Surrogate-model predictions

## carbon in Fd-3m, substitutional tellurium adjacent to substitutional chromium
ML-predicted HSE results
binding energy (positive if they attract) (between neutral defects): 2.16 eV

## α-aluminum oxide in R-3c, niobium atom occupying an aluminum lattice site adjacent to an iron atom occupying an aluminum lattice site
ML-estimated HSE results
binding energy (positive if they attract) (Fe_Al(0) + Nb_Al(+1) → Fe_Al–Nb_Al(+1)): 0.9 eV